Rough figures, taken from calculations and perturbed at random

When a Ti_Ge substitution in quartz-type GeO2 is calculated with approximate HSE06, the +1/0 thermodynamic level (from VBM) is 0.27 eV.

When Pd_int in charge state 0 in InP [F-43m] (zinc-blende) is calculated with approximate r2SCAN, the activation energy for migration (in all three dimensions) is 0.42 eV.

When Si on Hf's site next to W on Hf's site in baddeleyite-type HfO2 is calculated with approximate HSE06 (remark: some electrons of Si_Hf–W_Hf(-3) may be the host's own), the transition level above valence band (-2/-3) is 5.65 eV.

We ran approximate HSE06 on a complex of aluminum in place of one zinc atom and a Li_Zn substitution in crystalline InGaZnO4, with Ga and Zn ordered in rows and found that its binding energy (positive if they attract) (Al_Zn(+1) + Li_Zn(-1) → Al_Zn–Li_Zn(0)) is 0.83 eV.